{"formula": "Rb2AgCeBr6", "sg": "Fm-3m", "xc": "ML-r²SCAN+U", "predicted band-gap energy [eV]": 2.02}
{"formula": "TaZr on top of amorphous HfSiO4, with 7 O/nm² at the interface", "xc": "ML-r2SCAN meta-GGA", "remark": "a learned potential made the glass", "unrelaxed work of adhesion [J m⁻²]": 1.90}